Estimates, from a fitted model

Columns: ML-estimated total thermal conductivity [W/(m K)]; ML-estimated volume per atom [Å³ per atom]
Na3YI6: 0.61 39
Ag3SbSe4: 0.435 26
In2BiTe4: 0.62 34
LuZrO: 13.8 16.6
CsVS$_{2}$: 1.68 28
Eu3MoO6F3: 2.46 13.1
Zn$_{3}$Si$_{2}$Te$_{6}$: 2.13 29
Sc$_{0.1}$Yb$_{1.9}$Si$_{2}$O$_{7}$: 4.49 12.5
As$_{2}$InRb$_{3}$: 0.94 37
RbBi$_{4}$Te$_{6}$: 0.74 35
La$_{0.8}$Pr$_{0.2}$SbO$_{4}$: 2.95 14.0
ScCd0.6Mg1.4: 22.2 22
ordered HgSe$_{0.25}$S$_{0.75}$: 0.80 26
IrLaOSe$_{2}$: 2.22 19.6
MgSiN2Y0.0004Yb0.0196O0.03: 18.9 10.7
TbW$_{6}$Se$_{8}$: 1.57 20
NiPW: 10.1 12.3
SnBIr: 19.7 14.9
V$_{8}$Ge$_{5}$S$_{19}$: 2.08 18.0
LiBiSe2: 0.81 24
P4/nmm NiFPbBiO$_{3}$: 1.19 14.9
Pnma Sb$_{2}$Se$_{2.25}$S$_{0.75}$: 0.88 26
KY(TeO4)2: 2.89 14.0
BaNa$_{2}$Se$_{2}$: 2.58 29